crystal  symmetry  functional  F_vib(1000 K) [meV/atom]
Cd2Bi5O12  C2/m, monoclinic  ML-r²SCAN+U  -313
NbBiCa2O6  R-3, rhombohedral  ML-r²SCAN  -275
Ca2RhSbO6  P21/c  ML-r²SCAN  -211
TiK2N  Immm, orthorhombic  ML-r²SCAN  -379
Ga2NdLaSrO7  P1, triclinic  ML-r²SCAN  -259
BaS3O9  P2_1, monoclinic  ML-r²SCAN  -212
Al5Lu3O12  Ia-3d, cubic  ML-r²SCAN  -160
Zn4BaO5  P2_1, monoclinic  ML-r²SCAN  -288
SnCrSr2O6  P2_1/c, monoclinic  ML-r²SCAN+U  -242
AgRb2As  Cmcm, orthorhombic  ML-r²SCAN  -568
NiMg2Ge  P6_3/mmc, hexagonal  ML-r²SCAN  -343
MnGeF6  R-3, rhombohedral  ML-r²SCAN+U  -263
Ca2Au2Ag  Immm  ML-r²SCAN  -517
Ag3Er2LiTe5  Cmcm, orthorhombic  ML-r²SCAN+rVV10  -530
SnPtWO6  P2  ML-r²SCAN  -211
Ba3TiBeSiO4  Pnma  ML-r²SCAN+U  -300
FeMnNa6H10  I4/mcm, tetragonal  ML-r²SCAN  -143
RuO5Se  C2/c, monoclinic  ML-r²SCAN  -184
RuSi  Pnma  ML-r²SCAN  -280
Sr2Si3Sn2Ge3O18  P-6c2  ML-r²SCAN  -184
Al8Fe4Hf  I4/mmm, tetragonal  ML-r²SCAN  -275
TaTbO4  P2/c, monoclinic  ML-r²SCAN  -220
Ti2CaAs2  P6_3/mmc, hexagonal  ML-r²SCAN  -359
Ni2Zn3Mg4B6O18  R-3m, rhombohedral  ML-r²SCAN  -121